Output of a DFT surrogate (not first-principles results)

ordered Mg0.5Cd0.25Zn0.25Se in I-42m was studied in ML-r2SCAN+rVV10 (remark: without LO-TO splitting), where its highest Γ-point phonon frequency equals 294 cm-1. InSiTe in R-3m was studied in ML-r2SCAN+rVV10 (remark: without LO-TO splitting), where its highest Γ-point phonon frequency equals 428 cm-1. Within ML-r2SCAN+rVV10, FeAlBa2Se5 in Cmc21 (remark: without LO-TO splitting) is found to have a highest Γ-point phonon frequency of 406 cm-1. SnHf2O6 in P-31m was studied in ML-DFT-r2SCAN (remark: without LO-TO splitting), where its highest Γ-point phonon frequency equals 708 cm-1. Within ML-PBE0, CaHfF6 in Fm-3m (remark: without LO-TO splitting) is found to have a highest Γ-point phonon frequency of 634 cm-1. Ta2MnS6 in P-1 was studied in ML-DFT-PBEsol (remark: without LO-TO splitting), where its highest Γ-point phonon frequency equals 392 cm-1. Within ML-r2SCAN+rVV10, MnSbSiO8 in C2221 (remark: without LO-TO splitting) is found to have a highest Γ-point phonon frequency of 1076 cm-1. AgInSiSe4 in I-4 was studied in ML-r2SCAN+rVV10 (remark: without LO-TO splitting), where its highest Γ-point phonon frequency equals 423 cm-1. Sr2TiO4 (strontium orthotitanate) in P-421m was studied in ML-DFT-r2SCAN (remark: without LO-TO splitting), where its highest Γ-point phonon frequency equals 761 cm-1. ThAgCsS3 in Cmcm was studied in ML-r2SCAN+rVV10 (remark: without LO-TO splitting), where its highest Γ-point phonon frequency equals 311 cm-1. Within ML-PBEsol+U, F4Ba3O8 in I4/mmm (remark: without LO-TO splitting) is found to have a highest Γ-point phonon frequency of 1192 cm-1. Within ML-DFT-PBEsol, GaZn2Ce3Sb3N3 in P4/nmm (remark: without LO-TO splitting) is found to have a highest Γ-point phonon frequency of 530 cm-1.